Learned estimates of DFT results for possibly hypothetical materials (not first-principles results):

We ran ML-r2SCAN with HSE06's shift on amorphous In30As41Se29 (remark: a learned potential made the glass; this method failed a lab check) and found that its predicted optical band gap E$_g$ from the Tauc plot is 0.8 eV.
We ran ML-r2SCAN with HSE06's shift on a-Lu$_{0.55}$P$_{0.39}$B$_{0.06}$O$_{1.89}$ (remark: a learned potential made the glass; this method failed a lab check) and found that its predicted optical band gap E$_g$ from the Tauc plot is 6.5 eV.
We ran ML-r2SCAN with HSE06's shift on a-B$_{0.9}$Hf$_{0.1}$O$_{1.55}$ (remark: a learned potential made the glass; this method failed a lab check) and found that its predicted optical band gap E$_g$ from the Tauc plot is 6.9 eV.
We ran ML-r2SCAN with HSE06's shift on amorphous Al47Zr35Sc18 oxynitride with 50% N (remark: a learned potential made the glass; this method failed a lab check) and found that its predicted optical band gap E$_g$ from the Tauc plot is 3.5 eV.
We ran ML-r2SCAN with HSE06's shift on amorphous Ca53Ge29Ta18 oxide (remark: a learned potential made the glass; this method failed a lab check) and found that its predicted optical band gap E$_g$ from the Tauc plot is 5.1 eV.
When a-Al$_{0.66}$B$_{0.27}$Si$_{0.07}$O$_{1.535}$ is calculated with ML-r2SCAN with HSE06's shift (remark: a learned potential made the glass; this method failed a lab check), the predicted optical band gap E$_g$ from the Tauc plot is 6.2 eV.
When a-Si$_{0.5}$Ta$_{0.25}$Mg$_{0.25}$O$_{1.875}$ is calculated with ML-r2SCAN with HSE06's shift (remark: a learned potential made the glass; this method failed a lab check), the predicted optical band gap E$_g$ from the Tauc plot is 5.3 eV.
We ran ML-r2SCAN with HSE06's shift on a-Pb$_{0.53}$Te$_{0.19}$Ba$_{0.18}$Sc$_{0.1}$O$_{1.24}$ (remark: a learned potential made the glass; this method failed a lab check) and found that its predicted optical band gap E$_g$ from the Tauc plot is 2.9 eV.
When amorphous Al57Y43 oxide is calculated with ML-r2SCAN with HSE06's shift (remark: a learned potential made the glass; this method failed a lab check), the predicted optical band gap E$_g$ from the Tauc plot is 5.7 eV.
We ran ML-r2SCAN with HSE06's shift on amorphous Ti66La23Ta11 oxide (remark: a learned potential made the glass; this method failed a lab check) and found that its predicted optical band gap E$_g$ from the Tauc plot is 4.2 eV.
We ran ML-r2SCAN with HSE06's shift on a-Nb$_{0.59}$Ge$_{0.19}$S$_{0.22}$ (remark: a learned potential made the glass; this method failed a lab check) and found that its predicted optical band gap E$_g$ from the Tauc plot is 2.8 eV.
When amorphous Si68Mo16Ta16 oxide is calculated with ML-r2SCAN with HSE06's shift (remark: a learned potential made the glass; this method failed a lab check), the predicted optical band gap E$_g$ from the Tauc plot is 4.6 eV.
We ran ML-r2SCAN with HSE06's shift on amorphous Zn49W32Ge14In5 oxide (remark: a learned potential made the glass; this method failed a lab check) and found that its predicted optical band gap E$_g$ from the Tauc plot is 4.1 eV.
We ran ML-r2SCAN with HSE06's shift on a-Al$_{0.82}$P$_{0.13}$Bi$_{0.05}$O$_{1.63}$ (remark: a learned potential made the glass; this method failed a lab check) and found that its predicted optical band gap E$_g$ from the Tauc plot is 5.2 eV.
We ran ML-r2SCAN with HSE06's shift on amorphous boron titanium aluminum oxynitride (Ti/(B+Ti+Al) = 0.27, Al/(B+Ti+Al) = 0.25, N/(N+O) = 0.32) (remark: a learned potential made the glass; this method failed a lab check) and found that its predicted optical band gap E$_g$ from the Tauc plot is 3.6 eV.
We ran ML-r2SCAN with HSE06's shift on a-Si$_{0.44}$Na$_{0.44}$B$_{0.12}$O$_{1.28}$ (remark: a learned potential made the glass; this method failed a lab check) and found that its predicted optical band gap E$_g$ from the Tauc plot is 5.7 eV.
We ran ML-r2SCAN with HSE06's shift on a-Lu$_{0.06}$As$_{0.29}$Sb$_{0.32}$Se$_{0.33}$ (remark: a learned potential made the glass; this method failed a lab check) and found that its predicted optical band gap E$_g$ from the Tauc plot is 0.8 eV.
We ran ML-r2SCAN with HSE06's shift on amorphous silicon lanthanum oxynitride (La/(Si+La) = 0.11, N/(N+O) = 0.08) (remark: a learned potential made the glass; this method failed a lab check) and found that its predicted optical band gap E$_g$ from the Tauc plot is 6.1 eV.
When amorphous Al57Mg27La11Nb5 oxide is calculated with ML-r2SCAN with HSE06's shift (remark: a learned potential made the glass; this method failed a lab check), the predicted optical band gap E$_g$ from the Tauc plot is 5.1 eV.
When a-Te$_{0.52}$La$_{0.48}$O$_{1.76}$ is calculated with ML-r2SCAN with HSE06's shift (remark: a learned potential made the glass; this method failed a lab check), the predicted optical band gap E$_g$ from the Tauc plot is 3.8 eV.
When amorphous Bi49Zr38La13 oxide is calculated with ML-r2SCAN with HSE06's shift (remark: a learned potential made the glass; this method failed a lab check), the predicted optical band gap E$_g$ from the Tauc plot is 3.5 eV.
When a-Nb$_{0.64}$Ta$_{0.36}$O$_{2.5}$ is calculated with ML-r2SCAN with HSE06's shift (remark: a learned potential made the glass; this method failed a lab check), the predicted optical band gap E$_g$ from the Tauc plot is 4.2 eV.
We ran ML-r2SCAN with HSE06's shift on amorphous Ge36Ta36Sn18La10 oxide (remark: a learned potential made the glass; this method failed a lab check) and found that its predicted optical band gap E$_g$ from the Tauc plot is 4.6 eV.
When a-Ge$_{0.36}$Sb$_{0.35}$Te$_{0.29}$ is calculated with ML-r2SCAN with HSE06's shift (remark: a learned potential made the glass; this method failed a lab check), the predicted optical band gap E$_g$ from the Tauc plot is 0.3 eV.
We ran ML-r2SCAN with HSE06's shift on a-Al$_{0.51}$La$_{0.46}$Ta$_{0.03}$O$_{1.53}$ (remark: a learned potential made the glass; this method failed a lab check) and found that its predicted optical band gap E$_g$ from the Tauc plot is 5.6 eV.
When a-P$_{0.41}$Si$_{0.38}$Na$_{0.14}$Ba$_{0.07}$O$_{1.925}$ is calculated with ML-r2SCAN with HSE06's shift (remark: a learned potential made the glass; this method failed a lab check), the predicted optical band gap E$_g$ from the Tauc plot is 7.1 eV.
When a-Pb$_{0.2}$Te$_{0.13}$S$_{0.67}$ is calculated with ML-r2SCAN with HSE06's shift (remark: a learned potential made the glass; this method failed a lab check), the predicted optical band gap E$_g$ from the Tauc plot is 1.2 eV.
When amorphous Y54Si32Ca14 oxynitride with 20% N is calculated with ML-r2SCAN with HSE06's shift (remark: a learned potential made the glass; this method failed a lab check), the predicted optical band gap E$_g$ from the Tauc plot is 4.4 eV.
We ran ML-r2SCAN with HSE06's shift on a-Ge$_{0.54}$Te$_{0.31}$S$_{0.15}$ (remark: a learned potential made the glass; this method failed a lab check) and found that its predicted optical band gap E$_g$ from the Tauc plot is 0.4 eV.
When amorphous aluminum silicon zirconium oxynitride (Si/(Al+Si+Zr) = 0.44, Zr/(Al+Si+Zr) = 0.09, N/(N+O) = 0.5) is calculated with ML-r2SCAN with HSE06's shift (remark: a learned potential made the glass; this method failed a lab check), the predicted optical band gap E$_g$ from the Tauc plot is 4.0 eV.
When a-Al$_{0.64}$Sr$_{0.26}$Zn$_{0.1}$O$_{1.32}$ is calculated with ML-r2SCAN with HSE06's shift (remark: a learned potential made the glass; this method failed a lab check), the predicted optical band gap E$_g$ from the Tauc plot is 4.7 eV.
We ran ML-r2SCAN with HSE06's shift on amorphous Ti43Mg31Sc26 oxide (remark: a learned potential made the glass; this method failed a lab check) and found that its predicted optical band gap E$_g$ from the Tauc plot is 4.4 eV.